Approximate values from a learned model (not calculations)

Calculations on the SrSnO₃–BaₓPb₁₋ₓZrO₃ (x = 0.5) heterointerface, coherently strained to (001)-oriented LaInO₃ with an ML model of a dielectric-dependent hybrid with spin–orbit coupling (remark: this method failed a lab check) yield a conduction band offset (Ba₀.₅Pb₀.₅ZrO₃ relative to SrSnO₃) of 1.40 eV.
With ML-r²SCAN+rVV10, we obtain for a cubic LiCl (110)/rock-salt CdO (100) junction (remark: this method failed a lab check) a work per unit area to separate the interface into two free surfaces of 0.61 J/m².